ML-r²SCAN+rVV10 gives Bi3RhCa3 (P21/m, monoclinic) an interband part of Im ε(ω) at a photon energy of 0.5 eV of 36.8. ML-r2SCAN predicts that La5Au (Cmmm, orthorhombic) has a reflectance at a wavelength of 633 nm of 70.3 %. ML-r²SCAN shifted to the HSE06 gap gives ErAmO3 (Pnma) a birefringence at 589 nm of 0.098. ML-r2SCAN gives Ti3GeCo4 (R-3m) an interband part of Im ε(ω) at a photon energy of 2 eV of 21.5. ML-r²SCAN+rVV10 gives NaBr (P63/mmc) a calculated density of 3.13 g/cm3. ML-r2SCAN gives V2ScGdO8 (I-4m2, tetragonal) (300 K) a median lifetime of the phonons responsible for heat conduction of 2.21 ps. ML-r2SCAN predicts that La3In2Ge3Pt3N4 (P4/nmm, tetragonal) has a reflectance at a wavelength of 450 nm of 35.9 %. ML-r2SCAN gives Cs4Ta3Ge4Mo3O26 (P21/m, monoclinic) an energy offset ΔE to the next same-spin valence band of 0.076 eV.